Approximate values: calculated results with some random noise added.

Approximate r²SCAN+rVV10 with HSE06 band edges | the Fd-3m MgAl₂O₄(111)/Cm AlGa₃N₄(010) [wurtzite (11-20)] heterojunction | conduction band discontinuity ΔEc (positive if higher in MgAl₂O₄) | about 2.3 eV
The approximate r²SCAN+rVV10 with HSE06 band edges functional places the conduction band discontinuity ΔEc (positive if higher in ZrO₂) for the Fm-3m ZrO₂(110)/P2/c ScNbO₄(110) heterojunction at 0.05 eV.
In the case of the Pnma Sr₃GeO(100)/Fm-3m ZrO₂(110) heterojunction, the conduction band discontinuity ΔEc (positive if higher in Sr₃GeO) from approximate r²SCAN+rVV10 with HSE06 band edges is about -0.16 eV.
We report the approximate r²SCAN+rVV10 with HSE06 band edges conduction band discontinuity ΔEc (positive if higher in In₂Si₂O₇) for the C2/m In₂Si₂O₇(010)/P-4m2 HgCdTe₂(100) [zincblende (110)] heterojunction as 0.99 eV.
The approximate r²SCAN+rVV10 with HSE06 band edges conduction band discontinuity ΔEc (positive if higher in GeSe) for Pnma GeSe(100) on Immm LiC(112) is -0.9 eV.
Next is the Fd-3m C(111)/P2₁2₁2₁ KAs(001) heterojunction, where approximate r²SCAN+rVV10 with HSE06 band edges puts the conduction band discontinuity ΔEc (positive if higher in C) at about 2.42 eV.
In the case of the Cmce Bi₂TeO₆(010)/Ibam Na₃AgO₂(001) heterojunction, the conduction band discontinuity ΔEc (positive if higher in Bi₂TeO₆) from approximate r²SCAN+rVV10 with HSE06 band edges is -0.76 eV.
Evaluating the conduction band discontinuity ΔEc (positive if higher in SrSnO₃) for Pnma SrSnO3(001) on F-43m BP(110) with approximate r²SCAN+rVV10 with HSE06 band edges gives -1.83 eV.
If you need the conduction band discontinuity ΔEc (positive if higher in BiO₂) for C2/c BiO2(100) on Pnma LaInO3(110), approximate r²SCAN+rVV10 with HSE06 band edges gives -2.09 eV.
As for the P-3m1 SnS₂(0001)/Pnnm RuSb₂(110) heterojunction, the conduction band discontinuity ΔEc (positive if higher in SnS₂) with approximate r²SCAN+rVV10 with HSE06 band edges comes out at 0.54 eV.
For the conduction band discontinuity ΔEc (positive if higher in AlGaN₂) of Pmc21 AlGaN2(110) [wurtzite (10-10)] on Fdd2 Ba3P4(010), approximate r²SCAN+rVV10 with HSE06 band edges yields 2.24 eV.
The conduction band discontinuity ΔEc (positive if higher in BeSiN₂) obtained with approximate r²SCAN+rVV10 with HSE06 band edges for the Pna2₁ BeSiN₂(010)/Fd-3m Ge(111) heterojunction is about 2.61 eV.
The table lists the approximate r²SCAN+rVV10 with HSE06 band edges conduction band discontinuity ΔEc (positive if higher in MgO) for the Fm-3m MgO(100)/C2/c Bi₂Se₃O₁₀(11-1) heterojunction as about 3.1 eV.
At the approximate r²SCAN+rVV10 with HSE06 band edges level, the conduction band discontinuity ΔEc (positive if higher in LuTaO₄) for P2/c LuTaO4(010) on I-42d SiO2(110) is about -0.9 eV.
For the P6₃/mmc WS₂(0001)/P-3m1 Ag₂BaS₂(0001) heterojunction, approximate r²SCAN+rVV10 with HSE06 band edges gives the conduction band discontinuity ΔEc (positive if higher in WS₂) as about -0.50 eV.
Note on P63/mmc MoTe2(0001) on P63/mmc Na3P(0001): conduction band discontinuity ΔEc (positive if higher in MoTe₂) with approximate r²SCAN+rVV10 with HSE06 band edges is about -0.40 eV.
In approximate r²SCAN+rVV10 with HSE06 band edges, the conduction band discontinuity ΔEc (positive if higher in Cu₂HgSiS₄) associated with Pmn21 Cu2HgSiS4(010) on R-3m GeSb2Te4(0001) is 0.19 eV.
Next is P21/m HfS3(001) on Cmm2 V2MoO8(010), where approximate r²SCAN+rVV10 with HSE06 band edges puts the conduction band discontinuity ΔEc (positive if higher in HfS₃) at 0.2 eV.
